Estimates, from a fitted model

Columns: ML-estimated a-axis lattice constant [Å]; ML-estimated formation enthalpy [eV/atom]; ML-estimated linear thermal expansion coefficient [10⁻⁶/K]
S<sub>3</sub>B<sub>2</sub>O<sub>6</sub> (space group R-3c) | 7.64 -1.6 24
Ga3Au (space group P63/mmc) | 6.027 -0.16 18
Pt<sub>6</sub>Co<sub>5</sub>CuY (space group P6/mmm) | 4.834 -0.31 12
Nb<sub>0.58</sub>Ti<sub>0.42</sub>FeSb (space group F-43m) | 5.884 -0.40 9
InC<sub>4</sub>IO<sub>10</sub> (space group P6<sub>2</sub>22) | 10.90 -1.3 16
CsC<sub>8</sub>Br<sub>3</sub>N<sub>6</sub> (space group Pm-3m) | 8.72 0.34 30
Cu<sub>0.98</sub>Rh<sub>0.02</sub>O (space group Fm-3m) | 4.763 -0.78 10
ScGe<sub>3</sub> (space group Pm-3m) | 4.163 -0.46 16